Estimates for ideal, clean interfaces

ML-r2SCAN+rVV10 predicts that Pm-3m LaPb3(110) on Cmcm ScGe(010) has a work of separation per unit area of 1.28 J/m2.

ML-r2SCAN+rVV10 predicts that I4/m Nb5Se4(100) on I41/amd TbVO4(100) (remark: this method failed a lab check: work of separation) has a work of separation per unit area of 0.59 J/m2.

ML-r2SCAN+rVV10 predicts that hexagonal Ru(0001) grown on cubic FeRh(111) has a work of separation per unit area of 4.33 J/m2.

ML-r2SCAN+rVV10 gives R-3m B6O(0001) on F-43m YNiSb(100) a work of separation per unit area of 2.54 J/m2.

ML-r2SCAN+rVV10 predicts that Pnma IrSi(011) on Fm-3m HoTe(100) has a work of separation per unit area of 1.83 J/m2.

ML-r2SCAN+rVV10 predicts that tetragonal Nb4N5(100) grown on tetragonal NbAs(001) has a work of separation per unit area of 3.16 J/m2.

ML-r2SCAN+rVV10 gives P6322 Ni3N(10-11) on P42/mnm TiO2(100) (remark: this method failed a lab check: work of separation) a work of separation per unit area of 1.69 J/m2.

ML-r2SCAN+rVV10 predicts that Ba(110) on K-ended KMgF3(001) (cubic perovskite structure) (remark: this method failed a lab check: a work of adhesion's change between two substrates) has an interface separation energy of 0.25 J/m2.

ML-r2SCAN+rVV10 gives tetragonal CuGaTe2(110) grown on half-Heusler NdPdBi(110) a work of separation per unit area of 1.1 J/m2.

ML-r2SCAN+rVV10 predicts that cubic Li3Sb(110) grown on cubic CeO2(110) has a work of separation per unit area of 1.58 J/m2.

ML-r2SCAN+rVV10 gives orthorhombic FeAl6(001) grown on hexagonal Zr5Al3C(10-10) a work of separation per unit area of 3.06 J/m2.

ML-r2SCAN+rVV10 predicts that fcc Pt(100) grown on cubic GeTe(110) (remark: this method failed a lab check: work of separation) has a work of separation per unit area of 2.71 J/m2.

ML-r2SCAN+rVV10 predicts that rhombohedral In6WO12(0001) grown on hexagonal GaS(0001) has a work of separation per unit area of 0.34 J/m2.

ML-r2SCAN+rVV10 predicts that cubic LuNiSb(110) grown on rock-salt LiI(100) has a work of separation per unit area of 0.67 J/m2.

ML-r2SCAN+rVV10 gives B2 TiTc(100) grown on β-BeO2H2(001) (remark: this method failed a lab check: work of separation) a work of separation per unit area of 2.35 J/m2.

ML-r2SCAN+rVV10 gives bcc Na(110) grown on orthorhombic LaYO3(110) (remark: this method failed a lab check: work of separation) a work of separation per unit area of 0.63 J/m2.

ML-r2SCAN+rVV10 predicts that bcc Nb(110) grown on β-Zr2N2S(0001) (remark: this method failed a lab check: work of separation) has a work of separation per unit area of 3.28 J/m2.

ML-r2SCAN+rVV10 predicts that tetragonal TiAl3(101) grown on tetragonal SrWO4(001) (remark: this method failed a lab check: work of separation) has a work of separation per unit area of 1.18 J/m2.

ML-r2SCAN+rVV10 gives TaN(10-11) (P-6m2) grown on rhombohedral Pd20Te7(01-12) a work of separation per unit area of 3.53 J/m2.

ML-r2SCAN+rVV10 predicts that Rh(001) on SrO(110) (rock salt structure) (remark: this method failed a lab check: a work of adhesion's change between two substrates) has an interface separation energy of 1.72 J/m2.

ML-r2SCAN+rVV10 gives monoclinic Ni3Sn4(20-1) grown on hcp Tl(0001) a work of separation per unit area of 1.35 J/m2.

ML-r2SCAN+rVV10 predicts that Cmcm YGe(010) on P63/mmc Ti2GaN(10-10) has a work of separation per unit area of 1.52 J/m2.

ML-r2SCAN+rVV10 gives F-43m NbFeSb(110) on Pna21 BiInO3(010) a work of separation per unit area of 2.37 J/m2.

ML-r2SCAN+rVV10 gives cubic FeNi3(110) grown on rock-salt NiO(100) (remark: this method failed a lab check: work of separation) a work of separation per unit area of 1.16 J/m2.